Pt3GaSi4 [P6_3/mmc, hexagonal]
functional: ML-r2SCAN meta-GGA
lowest plasmon frequency: 19.9 eV

Zr2Ag3Cu4 [C2/m, monoclinic]
functional: ML-r2SCAN meta-GGA
lowest plasmon frequency: 12.2 eV

Nd2Ni7Sb4 [Pmn2_1, orthorhombic]
functional: ML-r2SCAN meta-GGA
lowest plasmon frequency: 15.7 eV

CaTi3Ge2 [C2/m]
functional: ML-r2SCAN meta-GGA
lowest plasmon frequency: 16.1 eV